Surrogate-model predictions

estimated r2SCAN+rVV10 run on rhombohedral PtTe (0001)/fcc Ag (111) junction finished: separation work = 1.16 J/m^2
estimated r2SCAN+rVV10 run on rhombohedral Pt₃Te₄ (0001)/hexagonal CaAgP (0001) junction (remark: this method failed a lab check: work of separation) finished: separation work = 0.79 J/m^2
estimated r2SCAN+rVV10 run on monoclinic Ir₄Si₅ (10-1)/cubic ZrRu (100) junction finished: separation work = 4.05 J/m^2
estimated r2SCAN+rVV10 run on antifluorite K₂Te (110)/tetragonal CuGaSe₂ (110) junction finished: separation work = 0.55 J/m^2
estimated r2SCAN+rVV10 run on R-3 NaBiO3(0001) on F-43m CdTe(111)B finished: separation work = 0.61 J/m^2
estimated r2SCAN+rVV10 run on rock-salt InTe (100)/B2 TiRe (100) junction finished: separation work = 2.83 J/m^2
estimated r2SCAN+rVV10 run on hexagonal V₂AlC (10-10)/cubic Xe (111) junction (remark: this method failed a lab check: work of separation) finished: separation work = 0.15 J/m^2
estimated r2SCAN+rVV10 run on TiSi₂ (010) (Fddd)/hexagonal MoSe₂ (0001) junction (remark: this method failed a lab check: work of separation) finished: separation work = 0.48 J/m^2
estimated r2SCAN+rVV10 run on interface between Sb (0001) and Al-ended Ti₂AlC (0001) (211 MAX type) (remark: this method has passed no lab check, and failed one on pairs that react) finished: ideal work of separation (W_sep) = 0.82 J/m^2
estimated r2SCAN+rVV10 run on hexagonal NbAu₂ (10-11)/hexagonal NbB₂ (10-11) junction finished: separation work = 3.15 J/m^2
estimated r2SCAN+rVV10 run on P63/mmc Nb2GaC(0001) on Pa-3 FeS2(100) (remark: this method failed a lab check: work of separation) finished: separation work = 3.08 J/m^2
estimated r2SCAN+rVV10 run on Fm-3m Yb(111) on R-3m GeSb2Te4(0001) (remark: this method failed a lab check: work of separation) finished: separation work = 1.39 J/m^2